Predictions of a model fitted to DFT for known or invented materials:

When ML InSe contacted by As(0001) is calculated with ML-r²SCAN+rVV10, the rigid work of separation is 0.2 J/m2. We ran ML-r²SCAN+rVV10 on ML PtS$_{2}$ contacted by Sn(101) and found that its rigid work of separation is 0.5 J/m2.